Machine-learning estimates, not calculations

Q: What does ML-r2SCAN+rVV10 give for cubic lithium (100)/orthorhombic dicalcium silicide (001) (remark: this method failed a lab check: work of separation)?
A: The interface separation energy is 0.98 J m⁻².